Output of a DFT surrogate for known or invented materials (not simulated directly):

According to ML-DFT-r2SCAN, YIrAl [P-62m, hexagonal] has a minimum reflectance of the dip of 46 %.